Q: What does ML-DFT (r2SCAN) give for Y7Al2Ga16SnAu8 in P-3m1?
A: The free-carrier plasma energy without interband screening is 3.58 eV.